Properties predicted by machine learning for known or invented materials (not first-principles results).

[ML-r2SCAN with HSE06's shift] non-crystalline Te–Nb–Ti–O (18.7 at.% Te, 9.8 at.% Nb, 3.2 at.% Ti and 68.3 at.% O) (remark: a learned potential made the glass; this method failed a lab check): estimated Tauc optical gap = 3.6 eV
[ML-r2SCAN with HSE06's shift] S0.45Si0.32Sb0.23 glass (remark: a learned potential made the glass; this method failed a lab check): estimated Tauc optical gap = 1.4 eV